Estimates, from a fitted model

Columns: ML-estimated Young's modulus [GPa]; ML-estimated temperature of fusion [K]
Fe4MnAsB2, 234 1611
NbW, 225 2959
BBe12, 312 1685
PtZr2, 98 1876
B2Ir, 287 1765
PRe3, 373 2373
EuHfS3, 95 1842
Ta3Si0.04Sn0.96, 133 2270
CaCo1.9Fe0.1As2, 113 1390
Ag0.4Rb0.6 (Fm-3m), 9.0 497
Sc2MgGe2, 146 1824
Fe3SnC, 213 1410
Mo5Si0.99Ge0.01B2, 388 2508
AgBr2Ge, 26.3 522
Pd0.83Ru0.17, 187 1569
Nb0.9Y0.1C0.87, 405 3012
CrO9Se2, 28.7 446
Hf0.4Ta0.6C0.94, 502 3961
Mn4Pt8Sc, 233 1871
Fe2.15Ge1.85N0.95 (I4/mcm), 194 1144
Ce0.94Sn0.06O2, 210 2688
C6N14Pr3Y3, 109 1507
Ta0.7Nb0.3C0.994, 503 3852
Al9Fe8Nb26, 209 1742
HoIO, 61 1753
Nd2Ir3S2, 128 1888
Ta0.02V0.98C, 457 3059
Ga4NiSe7, 58 1243
Ge2Pd, 99 900
Fe2O10SiSm2Sr2, 138 1766
KLi3MgO8P2, 108 1340
LaSb12Rh4, 131 1358